Calculated results with some random noise added

monoclinic ZrO2 (space group P21/c), Cl_O-V_Zr pair
functional: approximate HSE06
remark: Cl_O–v_Zr(+1) can rearrange into a lower defect; the host may rearrange around Cl_O–v_Zr(+1); Cl_O–v_Zr can rearrange into a lower defect; the host may rearrange around v_Zr(0); v_Zr can rearrange into a lower defect
binding energy (positive if they attract) (Cl_O(+1) + v_Zr(0) → Cl_O–v_Zr(+1)): 1.72 eV

silicon, Bi_Si-Sb_Si complex
functional: approximate HSE06
binding energy for Bi_Si(+1) + Sb_Si(+1) → Bi_Si–Sb_Si(+2): -0.79 eV

monoclinic HfO2 (space group P21/c), nearest-neighbor pair of La at a Hf site and an Al atom occupying a Hf site
functional: approximate HSE06
remark: the host may rearrange around Al_Hf–La_Hf(0)
binding energy, neutral complex from neutral partners: 1.84 eV

hexagonal GaN, first-neighbour pair formed by the H_i defect and a single Cd atom replacing Ga
functional: approximate HSE06
binding energy of the neutral pair: 3.55 eV

wurtzite AlN, Si_Al substitution next to substitutional Y on the Al sublattice
functional: approximate HSE06
defect-pair binding energy for Si_Al(-1) + Y_Al(0) → Si_Al–Y_Al(-1): 0.62 eV

Hf0.5Zr0.5O2 in hafnia's polar orthorhombic form, with Hf and Zr in alternate (001) planes, single Y atom replacing Zr paired with a single W atom replacing Hf at nearest-neighbour distance
functional: approximate HSE06
binding energy (positive if they attract) (W_Hf(+1) + Y_Zr(-1) → W_Hf–Y_Zr(0)): -0.14 eV

beta-Ga2O3, interstitial H atom and substitutional Ca on the Ga site side by side
functional: approximate HSE06
reaction energy gain for Ca_Ga(-1) + H_i(+1) → Ca_Ga–H_i(0): 0.88 eV

α-quartz SiO2, first-neighbour pair formed by one C atom in place of a host O atom and the N_O substitutional defect
functional: approximate HSE06
binding energy (positive if they attract) (C_O(0) + N_O(0) → C_O–N_O(0)): 2.85 eV